Q: What does ML-DFT (r2SCAN) give for amorphous Fe72Hf18Ba10 (remark: a learned potential made the glass)?
A: The energy of formation ΔE_f is 0.13 eV per atom.

Task: estimate the ML-r2SCAN+rVV10 result for amorphous Si61Ti22Al9Cu8 oxide (remark: a learned potential made the glass).
Answer: energy of formation ΔE_f -2.95 eV per atom

Q: What does ML-r2SCAN+rVV10 give for non-crystalline P2O5-SiO2 (molar ratio 35.1:64.9) (remark: a learned potential made the glass)?
A: The energy of formation ΔE_f is -2.56 eV per atom.

Q: What does ML-r2SCAN+rVV10 give for amorphous Y46Hf36Zr18 oxynitride with 38% N (remark: a learned potential made the glass)?
A: The energy of formation ΔE_f is -2.96 eV per atom.

Q: What does ML-r2SCAN+rVV10 give for amorphous Hf58La28Si8Ba6 oxynitride with 50% N (remark: a learned potential made the glass)?
A: The energy of formation ΔE_f is -2.61 eV per atom.

Task: estimate the ML-r2SCAN+rVV10 result for non-crystalline Ge43Se39Te18 (remark: a learned potential made the glass).
Answer: energy of formation ΔE_f -0.08 eV per atom

Q: What does ML-r2SCAN+rVV10 give for amorphous P69Zn31 oxide (remark: a learned potential made the glass)?
A: The energy of formation ΔE_f is -2.25 eV per atom.

Q: What does ML-r2SCAN+rVV10 give for amorphous As34Ge17Sb4In45 (remark: a learned potential made the glass)?
A: The energy of formation ΔE_f is -0.13 eV per atom.

Task: estimate the ML-r2SCAN+rVV10 result for amorphous Zn28Ga27In23Se22 oxide (remark: a learned potential made the glass).
Answer: energy of formation ΔE_f -1.73 eV per atom

Q: What does ML-r2SCAN+rVV10 give for non-crystalline HfO2-ZrO2-La2O3 (molar ratio 65.6:25.1:9.3) (remark: a learned potential made the glass)?
A: The energy of formation ΔE_f is -3.74 eV per atom.

Q: What does ML-r2SCAN+rVV10 give for non-crystalline ZnO-Al2O3-In2O3 (molar ratio 67.5:25.8:6.6) (remark: a learned potential made the glass)?
A: The energy of formation ΔE_f is -2.28 eV per atom.

Q: What does ML-r2SCAN+rVV10 give for non-crystalline Te57Ge32Se8As3 (remark: a learned potential made the glass)?
A: The energy of formation ΔE_f is 0.04 eV per atom.

Q: What does ML-r2SCAN+rVV10 give for non-crystalline Al2O3-SiO2-TiO2 (molar ratio 37:53.4:9.6) (remark: a learned potential made the glass)?
A: The energy of formation ΔE_f is -3.08 eV per atom.

Task: estimate the ML-r2SCAN+rVV10 result for non-crystalline Al2O3-In2O3-TiO2-SiO2 (molar ratio 46:15.3:21:17.7) (remark: a learned potential made the glass).
Answer: energy of formation ΔE_f -2.94 eV per atom

Task: estimate the ML-r2SCAN+rVV10 result for non-crystalline Hf0.47Zr0.3Al0.23O0.9N0.65 (remark: a learned potential made the glass).
Answer: energy of formation ΔE_f -2.72 eV per atom

Q: What does ML-DFT (r2SCAN) give for non-crystalline C58Fe30Ta12 (remark: a learned potential made the glass)?
A: The energy of formation ΔE_f is 0.34 eV per atom.

Q: What does ML-DFT (r2SCAN) give for a-Mo50Si21B15Ni14 (remark: a learned potential made the glass)?
A: The energy of formation ΔE_f is -0.11 eV per atom.

Task: estimate the ML-r2SCAN+rVV10 result for non-crystalline PbO-Y2O3-SnO2 (molar ratio 80.2:9.9:9.9) (remark: a learned potential made the glass).
Answer: energy of formation ΔE_f -1.79 eV per atom

Q: What does ML-r2SCAN+rVV10 give for non-crystalline In0.68Zn0.26Sn0.06O1.4 (remark: a learned potential made the glass)?
A: The energy of formation ΔE_f is -1.72 eV per atom.

Task: estimate the ML-r2SCAN+rVV10 result for non-crystalline ZnO-doped WO3 (15 mol% ZnO) (remark: a learned potential made the glass).
Answer: energy of formation ΔE_f -2.20 eV per atom

Task: estimate the ML-r2SCAN+rVV10 result for non-crystalline B2O3-SiO2-P2O5 (molar ratio 27.1:49.6:23.3) (remark: a learned potential made the glass).
Answer: energy of formation ΔE_f -2.57 eV per atom

Q: What does ML-r2SCAN+rVV10 give for non-crystalline Nb2O5-SiO2 (molar ratio 42.9:57.1) (remark: a learned potential made the glass)?
A: The energy of formation ΔE_f is -2.88 eV per atom.

Q: What does ML-r2SCAN+rVV10 give for amorphous Sb53B47 oxide (remark: a learned potential made the glass)?
A: The energy of formation ΔE_f is -1.85 eV per atom.

Task: estimate the ML-DFT (r2SCAN) result for a-Fe60Hf32Ta8 (remark: a learned potential made the glass).
Answer: energy of formation ΔE_f 0.03 eV per atom